Estimated by a model fitted to DFT

formula & theory & remark & W$_{sep}$ [J m⁻²] \\
\hline
film of P$\bar{3}$1m BaSb$_{2}$O$_{6}$(10$\bar{1}$1) on F$\bar{4}$3m InSb(110) & ML-estimated r²SCAN+rVV10 & - & 0.63 \\
film of Fm$\bar{3}$m YP(100) on R$\bar{3}$m SmSI(0001) & ML-estimated r²SCAN+rVV10 & this method failed a lab check: work of separation & 0.38 \\
P-31m Ta2N(0001) on P-6m2 WC(10-10) & ML-estimated r²SCAN+rVV10 & - & 6.36 \\
film of F$\bar{4}$3m ZnSe(110) on R3m ZrCl$_{2}$(0001) & ML-estimated r²SCAN+rVV10 & - & 0.19 \\
film of Fm$\bar{3}$m Rh$_{2}$P(111) on Fm$\bar{3}$m Ir(110) & ML-estimated r²SCAN+rVV10 & - & 3.79 \\
Fd-3m TiW(110) [bcc (110)] on Fd-3m YIr2(110) & ML-estimated r²SCAN+rVV10 & - & 4.96 \\
Ibam Ti6Ge5(011) on R-3m Y2C(0001) & ML-estimated r²SCAN+rVV10 & - & 2.43 \\
film of Fm$\bar{3}$m Th(111) on Fddd TiGe$_{2}$(111) & ML-estimated r²SCAN+rVV10 & - & 2.78 \\